Machine-learning estimates, not calculations

{"compound": "I4/mmm La2BiO2(101) on Pmn21 Cu3AsS4(010)", "method": "ML-estimated r²SCAN+rVV10", "remark": "this method failed a lab check: work of separation", "W_sep [J m⁻²]": 1.43}
{"compound": "tetragonal V8N(100)/cubic LuS(100) interface", "method": "ML-estimated r²SCAN+rVV10", "W_sep [J m⁻²]": 2.59}
{"compound": "tetragonal Cu2HgGeS4(110)/monoclinic As2Se3(010) interface", "method": "ML-estimated r²SCAN+rVV10", "W_sep [J m⁻²]": 0.38}
{"compound": "Pbcn Mo2C(010) on Fm-3m Au(110)", "method": "ML-estimated r²SCAN+rVV10", "W_sep [J m⁻²]": 3.14}
{"compound": "cubic Pd(111)/rhombohedral NiS(10-11) interface", "method": "ML-estimated r²SCAN+rVV10", "W_sep [J m⁻²]": 2.53}
{"compound": "cubic NdSb(100)/tetragonal HfO2(001) interface", "method": "ML-estimated r²SCAN+rVV10", "remark": "this method failed a lab check: work of separation", "W_sep [J m⁻²]": 0.87}
{"compound": "Sc(0001) on S-ended Ti2SC(0001) (211 MAX structure)", "method": "ML-estimated r²SCAN+rVV10", "remark": "this method has passed no lab check, and failed one on pairs that react", "W_sep [J m⁻²]": 3.79}
{"compound": "P21 HfZrO4(001) [ferroelectric hafnia (100)] on Pbca HfO2(001)", "method": "ML-estimated r²SCAN+rVV10", "W_sep [J m⁻²]": 3.92}